## film of SrN$_6$(113) on cesium azide (110)
ML-r²SCAN+rVV10 results
remark: this method failed a lab check
W$_{sep}$: 0.31 J/m²

## film of BaCu$_2$Se$_2$(100) on rhombohedral lanthanum aluminate (10$\bar{1}$4)
ML-r²SCAN+rVV10 results
remark: this method failed a lab check
W$_{sep}$: 1.09 J/m²

## P4/mmm CoPt(001) on I-43m Ca4Al6O13(100)
ML-r²SCAN+rVV10 results
remark: this method failed a lab check
W$_{sep}$: 1.05 J/m²

## film of ruthenium diphosphide (010) on marcasite-type cobalt diarsenide (010), coincidence cell 3
ML-r²SCAN+rVV10 results
remark: this method failed a lab check
W$_{sep}$: 1.84 J/m²

## film of antimony selenide (100) on ditungsten boride (211)
ML-r²SCAN+rVV10 results
remark: this method failed a lab check
W$_{sep}$: 2.05 J/m²

## film of In$_4$Sn$_3$O$_{12}$(01$\bar{1}$) on silicon carbide (111)B (F$\bar{4}$3m), coincidence cell 3
ML-r²SCAN+rVV10 results
remark: this method failed a lab check
W$_{sep}$: 2.99 J/m²

## film of sodium fluoride (100) on copper(111), coincidence cell 2
ML-r²SCAN+rVV10 results
remark: this method failed a lab check
W$_{sep}$: 0.51 J/m²

## film of SrTiN$_2$(001) on scandium fluoride (100)
ML-r²SCAN+rVV10 results
remark: this method failed a lab check
W$_{sep}$: 0.68 J/m²

## Cmc21 BaZnF4(010) on Fm-3m HfN(100)
ML-r²SCAN+rVV10 results
remark: this method failed a lab check
W$_{sep}$: 1.16 J/m²

## film of indium oxyfluoride (101) on potassium manganese fluoride (110)
ML-r²SCAN+rVV10 results
remark: this method failed a lab check
W$_{sep}$: 1.26 J/m²

## F-43m GaSb(110) on R-3m Sr3V2O8(0001)
ML-r²SCAN+rVV10 results
remark: this method failed a lab check
W$_{sep}$: 0.28 J/m²

## Pm-3m Ca3BiN(100) on F-43m BAs(110)
ML-r²SCAN+rVV10 results
remark: this method failed a lab check
W$_{sep}$: 1.10 J/m²